crystal & symmetry & case & theory & remark & result \\
\hline
SrAg2Br8 & I422 & - & ML-r²SCAN shifted to the HSE06 gap & - & long-wavelength refractive-index anisotropy 0.67 \\
tetragonal Mg3Rh2Au & P4/mmm & - & ML-DFT-r2SCAN & - & cohesive energy including spin-orbit coupling 3.74 eV atom⁻¹ \\
Sr3Te2O9 & P63/mmc & - & ML-DFT-r2SCAN & - & average ħω_LO 43.6 meV \\
Pu7CeBr12 & P-1 & - & ML-r²SCAN+rVV10 & - & atomisation energy per atom 4.13 eV atom⁻¹ \\
tetragonal Mo2Hg4GaGe3 & P-4m2 & - & ML-DFT-r2SCAN & - & Im(ε) at 633 nm 20.8 \\
orthorhombic Cu2Fe5Ir & Amm2 & - & ML-DFT-r2SCAN & - & longitudinal elastic wave velocity (v_l) 5.08 km s⁻¹ \\
AlN (10-10) covered by LaB6 & - & - & ML-r²SCAN with HSE06 band edges & this method failed a lab check & hole barrier height 3.24 eV \\
triclinic Cd2IrTiO6 & P-1 & - & ML-r²SCAN+U & - & Debye temperature 422 K \\
Ba2ZnAs2 & Cmc21 & Ba on Zn's site, in the growth that favours it most & ML-r²SCAN+rVV10 with HSE06 band edges & further charges may be stable & formation energy in the 0 charge state with the Fermi level at the valence band maximum 1.58 eV \\
hexagonal Ac4MnTh3S13 & P63 & temperature: 300 K & ML-r²SCAN+U & - & lattice thermal conductivity κ_l in the c direction 1.48 W/(m·K) \\
PtCoO2 (11-20) (R-3m)/BaTiO3 (010) (Amm2) & - & - & ML-r²SCAN+rVV10 & - & minimum interfacial distance 1.84 Å \\
Y2Si3Cu & Fmmm & - & ML-DFT-r2SCAN & - & crystal density 4.83 g/cc \\